Rough figures, taken from calculations and perturbed at random

With approximate HSE06, we obtain for the Al<sub>Si</sub>-Al<sub>Si</sub> associate in O<sub>4</sub>SiZr [I4<sub>1</sub>/amd, No. 141] (remark: the host may rearrange around Al_Si–Al_Si(+1)) a pair binding energy (energy released on pairing) for (Al<sub>Si</sub>–Al<sub>Si</sub>)<sup>+</sup> formed from Al<sub>Si</sub><sup>0</sup> + Al<sub>Si</sub><sup>+</sup> of 0.93 eV.
Calculations on the V<sub>O</sub>-H<sub>i</sub> associate in alpha-quartz GeO<sub>2</sub> [P3<sub>1</sub>21, No. 152] with approximate HSE06 yield a transition level ε(+/−) measured from the VBM of 4.35 eV.
Calculations on the Sn<sub>Ga</sub>-Sn<sub>Ga</sub> associate in beta-Ga<sub>2</sub>O<sub>3</sub> [C2/m, No. 12] with approximate HSE06 yield a pair binding energy (energy released on pairing) for E<sub>F</sub> at midgap of -0.52 eV.
With approximate HSE06, we obtain for Ni<sub>i</sub> diffusion in BeO [P6<sub>3</sub>mc, No. 186] (wurtzite, charge state +2, unpaired electrons: 2) an energy barrier for migration within the (0 0 1) plane of 1.76 eV.